Approximate values: calculated results with some random noise added.

The value we adopt for the approximate HSE06 (−/0) level relative to the valence band maximum of the (C_O + P_Si) complex in α-quartz SiO2 (remark: C_O–P_Si(-1) is lower with its parts further apart) is about 5.35 eV.
The short answer is that the approximate HSE06 (6+/8+) level relative to the valence band maximum for S on O's site next to W on Hf's site in monoclinic HfO2 (P21/c) (remark: S_O–W_Hf(+8) may not be converged; S_O–W_Hf(+6) may not be converged; the host may rearrange around S_O–W_Hf(+6); the host may rearrange around S_O–W_Hf(+8); a level of S_O–W_Hf may be missing) is 0.53 eV.
Q: What is the approximate HSE06 (8−/7−) level relative to the valence band maximum for W on Hf's site next to a vacancy of Zr in HfZrO4 (Pc, an ordered alloy) (remark: some electrons of W_Hf–v_Zr(-7) may be the host's own; W_Hf–v_Zr(-7) may not be converged; some electrons of W_Hf–v_Zr(-8) may be the host's own; W_Hf–v_Zr(-8) may not be converged; the host may rearrange around W_Hf–v_Zr(-8); a level of W_Hf–v_Zr may be missing)? A: about 5.58 eV.
As for the (C_O + V_O) complex in monoclinic HfO2 (P21/c), the (2−/−) level relative to the valence band maximum with approximate PBE0 comes out at about 5.02 eV.
This section concerns Ga on Si's site next to a vacancy of Si in 4H-SiC (P63mc) (remark: Ga_Si–v_Si(+1) can rearrange into a lower defect; Ga_Si–v_Si(0) can rearrange into a lower defect; Ga_Si–v_Si can rearrange into a lower defect; at or just beyond a band edge in HSE06), whose (0/+) level relative to the valence band maximum in approximate r2SCAN is about -0.31 eV.
Approximate HSE06 (+/2+) level relative to the valence band maximum for the (Mg_Zr + Nb_Zr) complex in baddeleyite (ZrO2) (remark: the host may rearrange around Mg_Zr–Nb_Zr(+2); the host may rearrange around Mg_Zr–Nb_Zr(+1)): about 0.26 eV.
Within approximate r2SCAN, the (0/+) level relative to the valence band maximum for the (Al_Ga + B_Ga) complex in hexagonal GaN comes to about -0.40 eV.
What does approximate PBE0 give for the (+/3+) level relative to the valence band maximum of the (B_Be + V_O) complex in wurtzite BeO (P63mc) (remark: B_Be–v_O can rearrange into a lower defect)? about 4.3 eV.
